Be_{Al} in Ba₂CaAl₂P₄ (C2/m, monoclinic) was studied in ML-HSE (remark: further charges may be stable), where its transition level above valence band (0/-1) equals 0.07 eV.